Na3ScInAg3O6 (P312) was studied in ML-r2SCAN, where its total (electronic + ionic) dielectric constant equals 9.5.
Within ML-r2SCAN, rhombohedral KZn2(BO3)F2 (R32) is found to have a total (electronic + ionic) dielectric constant of 5.61.
SrY12O19 (P63mc) was studied in ML-r2SCAN, where its total (electronic + ionic) dielectric constant equals 15.8.
Within ML-r²SCAN+U and HSE06, monoclinic FeOS (P2_1/c) is found to have a total (electronic + ionic) dielectric constant of 13.7.
rhombohedral strontium fluorotitanate (SrTiF6) (R-3) was studied in ML-r2SCAN, where its total (electronic + ionic) dielectric constant equals 6.6.
Within ML-r2SCAN, triclinic Cs4Rb2VPO8 (P-1) is found to have a total (electronic + ionic) dielectric constant of 9.0.
monoclinic Ca2MnZr2O8 (C2/c) was studied in ML-r²SCAN+U and HSE06, where its total (electronic + ionic) dielectric constant equals 17.7.
Within ML-r2SCAN, tetragonal ScCdCo3IrSe7 (P-4m2) is found to have a total (electronic + ionic) dielectric constant of 12.3.
triclinic Mg7AlGe7SbO25 (P-1) was studied in ML-r2SCAN, where its total (electronic + ionic) dielectric constant equals 10.5.
rhombohedral K2Pt3SnS6 (R-3m) was studied in ML-r²SCAN and r²SCAN+rVV10, where its total (electronic + ionic) dielectric constant equals 10.4.
Within ML-r²SCAN+U+rVV10, with HSE06's ε∞, TlCu2VO5 (P4mm) is found to have a total (electronic + ionic) dielectric constant of 11.5.
Within ML-r2SCAN, triclinic C16H12N2NiO8S4 (P-1) is found to have a total (electronic + ionic) dielectric constant of 5.20.
Within ML-r²SCANh, monoclinic Ti3Al8Ni4GeO24 (P2_1) is found to have a total (electronic + ionic) dielectric constant of 12.3.
Within ML-r²SCAN and r²SCAN+rVV10, tetragonal C3H2O4 (P4_12_12) is found to have a total (electronic + ionic) dielectric constant of 4.05.
Within ML-r2SCAN, rhombohedral Ga2CO (R-3m) is found to have a total (electronic + ionic) dielectric constant of 19.0.
Within ML-r²SCAN+U+rVV10 and HSE06, trigonal CsPuPb2I8 (P-3m1) is found to have a total (electronic + ionic) dielectric constant of 10.5.
trigonal LaScWO6 (P312) was studied in ML-r2SCAN, where its total (electronic + ionic) dielectric constant equals 32.7.
Within ML-r²SCAN and r²SCAN+rVV10, triclinic Be7ZnHgS8 (P-1) is found to have a total (electronic + ionic) dielectric constant of 8.9.
Within ML-r²SCAN+U, with HSE06's ε∞, rhombohedral Sc4Hf3O12 (R3) is found to have a total (electronic + ionic) dielectric constant of 23.6.
Within ML-r²SCAN0, tetragonal barium difluoride (BaF2) (P4_2/mnm) is found to have a total (electronic + ionic) dielectric constant of 7.0.
orthorhombic yttrium oxide fluoride (YOF) (Pmmn) was studied in ML-r²SCAN and r²SCAN+rVV10, where its total (electronic + ionic) dielectric constant equals 10.1.
trigonal Al8Ga2Ge3Sb10Se3 (P3) was studied in ML-r²SCAN and r²SCAN+rVV10, where its total (electronic + ionic) dielectric constant equals 12.0.
Within ML-r²SCAN+U and HSE06, hexagonal barium lithium orthosilicate (Li2BaSiO4) (P6_3cm) is found to have a total (electronic + ionic) dielectric constant of 11.5.
Within ML-r2SCAN, Mg3Si9B36C (R3m) is found to have a total (electronic + ionic) dielectric constant of 18.9.
monoclinic Li2Ti3S7 (P2_1/m) was studied in ML-r2SCAN, where its total (electronic + ionic) dielectric constant equals 61.8.
TlBr (Pm-3m) was studied in ML-r²SCAN and r²SCAN+rVV10, where its total (electronic + ionic) dielectric constant equals 36.5.
In4SnS8 (R3m) was studied in ML-HSEsol, where its total (electronic + ionic) dielectric constant equals 12.1.
rhombohedral BaCa6V4O17 (R-3m) was studied in ML-r2SCAN, where its total (electronic + ionic) dielectric constant equals 14.9.
Nb4Se7SO16 (P21/m) was studied in ML-r²SCAN and HSE06, where its total (electronic + ionic) dielectric constant equals 10.7.
monoclinic PbSe3 (P2_1/m) was studied in ML-r²SCAN and r²SCAN+rVV10, where its total (electronic + ionic) dielectric constant equals 31.1.
Within ML-r²SCAN+U and HSE06, monoclinic Sr2CaFe6O12 (P2_1) is found to have a total (electronic + ionic) dielectric constant of 12.6.
Within ML-r²SCAN0, monoclinic Rb2Hf3O6(O2) (P2_1/m) is found to have a total (electronic + ionic) dielectric constant of 8.9.